Estimated by a model fitted to DFT

Fd-3m C (111) on I41/a SrMoO4 (001) by ML-predicted r2SCAN+rVV10 => work per unit area to separate the interface into two free surfaces 2.18 J m-2
F-43m GaAs (110) on Fm-3m Tl2PtCl6 (110) by ML-predicted r2SCAN+rVV10 => work per unit area to separate the interface into two free surfaces 0.38 J m-2
Cmcm NiB(010) on Fm-3m LaTe(100) by ML-predicted r2SCAN+rVV10 => work per unit area to separate the interface into two free surfaces 1.67 J m-2
Pm-3m ThTe (100) on F-43m GaAs (110) by ML-predicted r2SCAN+rVV10 (remark: this method failed a lab check: work of separation) => work per unit area to separate the interface into two free surfaces 2.83 J m-2
P63/mmc Co (0001) on Pnma Cd2GeAs4 (100) by ML-predicted r2SCAN+rVV10 (remark: this method failed a lab check: work of separation) => work per unit area to separate the interface into two free surfaces 1.89 J m-2
Pm-3m ZrIr3 (111) on Im-3m V (111) by ML-predicted r2SCAN+rVV10 => work per unit area to separate the interface into two free surfaces 5.23 J m-2
P-3m1 Ta2C(0001) on Pm-3m HoTl(110) by ML-predicted r2SCAN+rVV10 => work per unit area to separate the interface into two free surfaces 3.27 J m-2
Fm-3m Li2Te (110) on C2/m HgCdO2 (010) by ML-predicted r2SCAN+rVV10 => work per unit area to separate the interface into two free surfaces 1.06 J m-2
Pnnm CrB4 (101) on Fd-3m LaPt2 (110) by ML-predicted r2SCAN+rVV10 => work per unit area to separate the interface into two free surfaces 3.04 J m-2
Pnnm InS (010) on Cmc21 HfGeTe4 (010) by ML-predicted r2SCAN+rVV10 => work per unit area to separate the interface into two free surfaces 0.29 J m-2
P4/mmm MnIr (112) on Imm2 Cu2GeTe3 (121) by ML-predicted r2SCAN+rVV10 => work per unit area to separate the interface into two free surfaces 2.27 J m-2
Pmc21 AlInN2 (100) [wurtzite (11-20)] on Pn-3m Cu2O (111) by ML-predicted r2SCAN+rVV10 => work per unit area to separate the interface into two free surfaces 1.85 J m-2
Pt(001) on Li2SiO3(100) (lithium metasilicate structure) by ML-predicted r2SCAN+rVV10 (remark: this method failed a lab check: a work of adhesion's change between two substrates) => reversible work per unit area to separate the interface into two free surfaces 0.63 J m-2
Mg(0001) on AlPO4(10−12) (berlinite structure) by ML-predicted r2SCAN+rVV10 (remark: this method failed a lab check: a work of adhesion's change between two substrates) => reversible work per unit area to separate the interface into two free surfaces 0.69 J m-2
Pm-3m TiTc (111) on R-3m B (10-11) by ML-predicted r2SCAN+rVV10 (remark: this method failed a lab check: work of separation) => work per unit area to separate the interface into two free surfaces 4.46 J m-2
P6/mmm ScB2 (10-11) on Fm-3m SrS (100) by ML-predicted r2SCAN+rVV10 (remark: this method failed a lab check: work of separation) => work per unit area to separate the interface into two free surfaces 0.9 J m-2
Fd-3m CoAl2O4 (110) on R-3m Ba3V2O8 (01-12) by ML-predicted r2SCAN+rVV10 => work per unit area to separate the interface into two free surfaces 1.63 J m-2
Fm-3m Pt (110) on P63/mmc Ti2AlN (0001) by ML-predicted r2SCAN+rVV10 => work per unit area to separate the interface into two free surfaces 6.05 J m-2
CuZn (110) on Na2O (110) (antifluorite type) by ML-predicted r2SCAN+rVV10 (remark: this method failed a lab check: a work of adhesion's change between two substrates) => reversible work per unit area to separate the interface into two free surfaces 1.38 J m-2
Pnnm PtGe2 (110) on C2/c Ba2ZnO3 (001) by ML-predicted r2SCAN+rVV10 (remark: this method failed a lab check: work of separation) => work per unit area to separate the interface into two free surfaces 1.06 J m-2
Fddd RuGa2 (010) on R-3m BaGeF6 (11-20) by ML-predicted r2SCAN+rVV10 => work per unit area to separate the interface into two free surfaces 0.41 J m-2
Pmc21 AlInN2 (010) [wurtzite (10-10)] on P-3m1 ZrS2 (0001) by ML-predicted r2SCAN+rVV10 => work per unit area to separate the interface into two free surfaces 0.58 J m-2
P-6m2 NbN (10-12) on I4/mmm Sr2TiO4 (001) by ML-predicted r2SCAN+rVV10 (remark: this method failed a lab check: work of separation) => work per unit area to separate the interface into two free surfaces 1.85 J m-2
R-3c LaCuO3 (01-12) on I41/a CaWO4 (001) by ML-predicted r2SCAN+rVV10 (remark: this method failed a lab check: work of separation) => work per unit area to separate the interface into two free surfaces 1.06 J m-2
Pm-3m SmRh (110) on R3m GeTe (11-20) by ML-predicted r2SCAN+rVV10 (remark: this method failed a lab check: work of separation) => work per unit area to separate the interface into two free surfaces 1.81 J m-2
Fm-3m HfN (100) on Pnma LaScO3 (100) by ML-predicted r2SCAN+rVV10 (remark: this method failed a lab check: work of separation) => work per unit area to separate the interface into two free surfaces 2.04 J m-2
Pnma NiSi (011) on P-62m Pd2Si (10-10) by ML-predicted r2SCAN+rVV10 => work per unit area to separate the interface into two free surfaces 2.94 J m-2
Im-3m Cs (110) on Fd-3m ZrMo2 (110) by ML-predicted r2SCAN+rVV10 => work per unit area to separate the interface into two free surfaces 0.89 J m-2
Fm-3m SnTe (100) on Pm-3m BaSnO3 (110) by ML-predicted r2SCAN+rVV10 => work per unit area to separate the interface into two free surfaces 0.94 J m-2
Fm-3m YH2(111) on C2/m NbTe2(20-1) by ML-predicted r2SCAN+rVV10 => work per unit area to separate the interface into two free surfaces 1.53 J m-2
P63/mmc Dy(0001) on Pm-3m ScPt(110) by ML-predicted r2SCAN+rVV10 => work per unit area to separate the interface into two free surfaces 2.58 J m-2
P6/mmm NbB2 (10-11) on Pnma IrGe (011) by ML-predicted r2SCAN+rVV10 => work per unit area to separate the interface into two free surfaces 2.48 J m-2